Estimated by a model fitted to DFT

compound; method; remark; result
rhombohedral HgIn (11-20) on a Td-WTe2 (001) substrate; ML-estimated r²SCAN+rVV10; -; work of separation (WoS) 0.55 J m⁻²
bcc Ta (110) on a tetragonal TiAl3 (101) substrate; ML-estimated r²SCAN+rVV10; -; work of separation (WoS) 3.81 J m⁻²
rock salt-type TiC (110) with a CuAu (101) overlayer; ML-estimated r²SCAN+rVV10; this method has passed no lab check, and failed one on pairs that react; interfacial cleavage energy 3.14 J m⁻²
tetragonal Ba2Nb5O9 (001) on a rhombohedral InF3 (11-20) substrate; ML-estimated r²SCAN+rVV10; this method failed a lab check: work of separation; work of separation (WoS) 1.58 J m⁻²
tetragonal CoSn2 (101) on a cubic FeRh (100) substrate; ML-estimated r²SCAN+rVV10; -; work of separation (WoS) 3.31 J m⁻²
hexagonal Tm (0001) on an orthorhombic Mo2C (101) substrate; ML-estimated r²SCAN+rVV10; -; work of separation (WoS) 4.09 J m⁻²
monoclinic Ni3Sn4 (100) on a tetragonal Hf2Ge (101) substrate; ML-estimated r²SCAN+rVV10; -; work of separation (WoS) 3.27 J m⁻²
thortveitite-type Y2Si2O7 (110) with a Ce (001) overlayer; ML-estimated r²SCAN+rVV10; this method failed a lab check: a work of adhesion's change between two substrates; interfacial cleavage energy 1.28 J m⁻²
C2/m NbAs2(20-1) on P63/mmc MnSb(10-11); ML-estimated r²SCAN+rVV10; -; work of separation (WoS) 1.85 J m⁻²
cubic AcH2 (110) on a cubic CsBr (110) substrate; ML-estimated r²SCAN+rVV10; this method failed a lab check: work of separation; work of separation (WoS) 0.68 J m⁻²
V(110) on PdSi(111) (MnP structure); ML-estimated r²SCAN+rVV10; this method has passed no lab check, and failed one on pairs that react; interfacial cleavage energy 4.11 J m⁻²
cubic LaPd3 (111) on an orthorhombic GeSe (100) substrate; ML-estimated r²SCAN+rVV10; this method failed a lab check: work of separation; work of separation (WoS) 1.44 J m⁻²
tetragonal Mo2B (001) on a zinc-blende BeTe (100) substrate; ML-estimated r²SCAN+rVV10; this method failed a lab check: work of separation; work of separation (WoS) 2.71 J m⁻²
tetragonal TiGa3 (112) on an orthorhombic Ni3B (011) substrate; ML-estimated r²SCAN+rVV10; -; work of separation (WoS) 3.87 J m⁻²
CsCl-type NdZn (111) on an α-Ga (100) substrate; ML-estimated r²SCAN+rVV10; -; work of separation (WoS) 2.23 J m⁻²
tetragonal MoSi2 (101) on an AlB2-type YSi2 (10-11) substrate; ML-estimated r²SCAN+rVV10; -; work of separation (WoS) 2.09 J m⁻²